Surrogate-model predictions

According to surrogate HSE06, a La atom occupying a Sr lattice site complexed with vanadium in an interstitial position in tetragonal STO has a binding energy (positive if they attract) (La_Sr(+1) + vanadium_i(0) → La_Sr–vanadium_i(+1)) of 0.01 eV.
At the estimated HSE level, In on Ge's site next to vanadium (V, which isn't a vacancy) on Ge's site in diamond-cubic Ge [Fd-3m] shows a binding energy of the complex ((In_Ge–vanadium_Ge)^{0} from In_Ge^{1-} + vanadium_Ge^{1+}, positive if bound) of 0.65 eV.
According to ML-predicted HSE06, the Be_B-O_i complex in cubic BN has a binding energy (attraction positive) for Be_B(-1) + O_i(-2) → Be_B–O_i(-3) of -0.83 eV.
At the estimated HSE06 level, an extra, interstitial N atom next to a Si_i interstitial in silicon shows a E_B (neutral) of 3.02 eV.
According to ML-HSE06, Y replacing a Hf atom paired with interstitial Cu in HfSiO4 [I41/amd] has a binding energy (positive if they attract) (Y_Hf(-1) + Cu_i(-1) → Y_Hf–Cu_i(-2)) of -0.08 eV.
According to estimated HSE06, a nearest-neighbor pair of Hf at a Mg site and an Al atom occupying a Mg site in MgO [Fm-3m] has a neutral complex dissociation energy of 0.39 eV.
At the ML-estimated HSE06 level, a Ni_i interstitial beside F on the O site in zircon, ZrSiO4 shows a complex binding energy for total charge +3 of -0.75 eV.
According to ML-estimated HSE06, a single Se atom replacing N and Ca substituting for Al on neighbouring sites in w-AlN has a binding energy in the neutral charge state of 4.89 eV.